Estimated by a model fitted to DFT

hexagonal MnTe(0001) with a trigonal PdTe2(0001) overlayer; estimated r2SCAN+rVV10 (remark: this method failed a lab check: work of separation); work of separation 0.53 J/m²
orthorhombic Co2Si(001) with an orthorhombic CrB4(001) overlayer; estimated r2SCAN+rVV10; work of separation 4.03 J/m²
orthorhombic CaH2(011) with a rhombohedral MoB2(10-14) overlayer; estimated r2SCAN+rVV10 (remark: this method failed a lab check: work of separation); work of separation 1.73 J/m²
cubic ThRh3(100) with a cubic Ta(110) overlayer; estimated r2SCAN+rVV10; work of separation 5.69 J/m²
R-3m PtCoO2(0001) on Pm-3m BaMoO3(100); estimated r2SCAN+rVV10; work of separation 3.4 J/m²
rhombohedral Ba2BiSbO6(01-12) with a cubic MgSe(100) overlayer; estimated r2SCAN+rVV10; work of separation 0.69 J/m²
orthorhombic GeAsSe(001) with a tetragonal FePd(001) overlayer; estimated r2SCAN+rVV10 (remark: this method failed a lab check: work of separation); work of separation 1.63 J/m²
Im-3m Na(110) on Fm-3m GeTe(100); estimated r2SCAN+rVV10 (remark: this method failed a lab check: work of separation); work of separation 0.81 J/m²